Surrogate-model predictions

Q: What does ML-estimated HSE06 hybrid DFT give for vacancy-assisted diffusion of substitutional Co on C sites in SiC (F-43m, No. 216) (3C, -1 charge state)?
A: The migration barrier is 4.72 eV.

Task: estimate the ML-estimated r2SCAN meta-GGA result for vacancy-assisted diffusion of substitutional Re on Ta sites in TaC (Fm-3m, No. 225) (rock-salt).
Answer: migration barrier 4.76 eV

Q: What does surrogate r2SCAN meta-GGA give for Ga migration by the vacancy mechanism in CoSi2 (Fm-3m) (fluorite-type, on Si's site, paired with a vacancy of Si)?
A: The migration barrier is 1.94 eV.

Task: estimate the surrogate HSE06 hybrid DFT result for Br(i) diffusion in TiO2 (P4_2/mnm, No. 136) (rutile, +3 charge state).
Answer: migration barrier 1.17 eV